Estimates, from a fitted model

For each compound: ML-estimated band gap [eV]; ML-estimated Young's modulus [GPa]; ML-estimated thermal conductivity [W/(m K)]; ML-estimated enthalpy of formation ΔH_f [eV/atom]
triclinic BiTlCs2S4 [P-1]: 1.71, 23.4, 0.484, -0.78
AlTe: 2.08, 37.1, 7.9, -0.52
BaCaYb4O8: 4.37, 164, 2.71, -3.6
K3NaSn0.75Ge2.25Se8: 2.14, 23.9, 0.61, -0.9
Y4K2O7: 5.47, 132, 3.11, -3.4
Cs1.9K0.1HgS2: 3.18, 19.4, 0.500, -1.0
Sc0.05Yb0.95LiO2: 4.50, 154, 4.09, -3.2
CrAg8Te4P2Se6: 0.87, 31.0, 0.292, -0.19